Surrogate-model predictions

[ML-estimated r²SCAN+rVV10] MAX-phase Ti₂AlN(0001)/cubic LaSb(100): separation work = 2.4 J/m^2
[ML-estimated r²SCAN+rVV10] hexagonal Tc(101̄0)/tetragonal MoSi₂(001): separation work = 4.7 J/m^2
[ML-estimated r²SCAN+rVV10] P63/mmc Ru(0001) on Pm-3m Ti3InN(111): separation work = 5 J/m^2
[ML-estimated r²SCAN+rVV10] tetragonal Pd₄Se(100)/tetragonal Zr₃Te(110): separation work = 5.3 J/m^2
[ML-estimated r²SCAN+rVV10] P-62m Pd2Si(10-10) on I4/m Nb5Se4(110): separation work = 1.7 J/m^2
[ML-estimated r²SCAN+rVV10] Fm-3m Ni(110) on P21/c La2SiO5(100) (remark: this method failed a lab check: work of separation): separation work = 1.5 J/m^2
[ML-estimated r²SCAN+rVV10] Y(0001) on top of SnO₂(110) (remark: this method failed a lab check: a work of adhesion's change between two substrates): ideal work of separation (W_sep) = 5.7 J/m^2
[ML-estimated r²SCAN+rVV10] tetragonal BaNb₇O₉(001)/hexagonal WC(101̄0): separation work = 2.9 J/m^2
[ML-estimated r²SCAN+rVV10] rhombohedral BaSnF₆(112̄0)/trigonal HfS₂(0001): separation work = 0.2 J/m^2
[ML-estimated r²SCAN+rVV10] Al(001) on Ta3N5(011) (pseudobrookite structure) (remark: this method failed its lab check): ideal work of separation (W_sep) = 1.4 J/m^2
[ML-estimated r²SCAN+rVV10] P63/mmc V2AlC(0001) on Fm-3m PbS(110) (remark: this method failed a lab check: work of separation): separation work = 2.8 J/m^2
[ML-estimated r²SCAN+rVV10] body-centered tetragonal In(101)/CaCu5-type ThIr₅(101̄0): separation work = 2.9 J/m^2
[ML-estimated r²SCAN+rVV10] Fm-3m NdS(100) on F-43m CdTe(100) (remark: this method failed a lab check: work of separation): separation work = 0.7 J/m^2
[ML-estimated r²SCAN+rVV10] rhombohedral AlF₃(0001)/trigonal SrMg₂Sb₂(0001): separation work = 0.9 J/m^2
[ML-estimated r²SCAN+rVV10] hexagonal PbI₂(0001) [4H polytype]/trigonal MgBr₂(0001): separation work = 0.2 J/m^2
[ML-estimated r²SCAN+rVV10] tetragonal CuAu(101)/orthorhombic ScSi(010): separation work = 2.4 J/m^2
[ML-estimated r²SCAN+rVV10] hexagonal Cd(101̄0)/orthorhombic Bi₂S₃(100) (remark: this method failed a lab check: work of separation): separation work = 0.6 J/m^2
[ML-estimated r²SCAN+rVV10] hexagonal TaB₂(0001)/hexagonal Ni₃N(0001): separation work = 5.7 J/m^2
[ML-estimated r²SCAN+rVV10] Fm-3m La(100) on P-6m2 WC(11-20): separation work = 3.3 J/m^2
[ML-estimated r²SCAN+rVV10] Cmcm Y3Ge4(001) on Fm-3m Ag(110): separation work = 1.6 J/m^2
[ML-estimated r²SCAN+rVV10] P63mc CdBr2(0001) on P-3m1 MgBe2N2(0001): separation work = 0.2 J/m^2
[ML-estimated r²SCAN+rVV10] I-42d ZnCN2(100) on Pnma AlO2H(100): separation work = 0.5 J/m^2
[ML-estimated r²SCAN+rVV10] hexagonal PtSb(101̄0)/tetragonal Cr₅B₃(101): separation work = 2.9 J/m^2
[ML-estimated r²SCAN+rVV10] L10 MnPt(110)/cubic Ta₃Al₂C(110): separation work = 3.7 J/m^2
[ML-estimated r²SCAN+rVV10] hexagonal WC(112̄0)/hexagonal SrAg₅(0001): separation work = 2.9 J/m^2
[ML-estimated r²SCAN+rVV10] hexagonal Zr₅Al₃C(0001)/rhombohedral Cs₂O(0001) (remark: this method failed a lab check: work of separation): separation work = 0.5 J/m^2
[ML-estimated r²SCAN+rVV10] tetragonal TiSb₂(110)/cubic ScPt(110): separation work = 1.9 J/m^2
[ML-estimated r²SCAN+rVV10] cubic Ta₃Al₂C(100)/cubic RuGe(100) (remark: this method failed a lab check: work of separation): separation work = 4.2 J/m^2
[ML-estimated r²SCAN+rVV10] cubic LaZn(110)/fcc Co(111): separation work = 3.2 J/m^2
[ML-estimated r²SCAN+rVV10] hexagonal NbN(101̄0)/hexagonal Tm(0001): separation work = 3.9 J/m^2
[ML-estimated r²SCAN+rVV10] pyrochlore Bi₂Ru₂O₇(111)/hexagonal Zn(0001): separation work = 1.5 J/m^2
[ML-estimated r²SCAN+rVV10] TiSi₂(021) (Cmcm)/cubic SrHg(110): separation work = 1.8 J/m^2